Surrogate-model predictions for known or invented materials (not simulated directly).

LiWO3 [C2/m]; ML-r2SCAN+U and PBEsol+U; clamped-ion dielectric permittivity ε(∞): 5.10